{"compound": "TaV4Ag2Se11", "space_group": "P-6m2, hexagonal", "method": "ML-r²SCAN", "ħω_p (r²SCAN) [eV]": 1.24}